Surrogate-model predictions

We ran estimated r²SCAN+rVV10 on Fm-3m TaC(100) on Cmc21 K2S3(010) (remark: this method failed a lab check: work of separation) and found that its work of separation is 1.04 J/m².